Surrogate-model predictions for real and hypothetical materials (not first-principles results)

When the intermetallic Au2AgIn (100) surface (Fm-3m) is calculated with ML-r²SCAN, the E_vac − E_F is 4.52 eV.
We ran ML-r²SCAN on a (11-20) slab of magnesium nickel silicide (MgNiSi) (P6_3mc) and found that its surface energy γ is 1.31 J m-2.
We ran ML-r2SCAN+rVV10 on the sinoite-structured Si2N2O (110)/Ir (111) interface (remark: this method failed a lab check) and found that its W_sep is 2.00 J m-2.
When barium cerium bromide (BaCeBr6) (C2/c) is calculated with ML-r2SCAN+rVV10, the effective mass of holes is 4.2 m₀.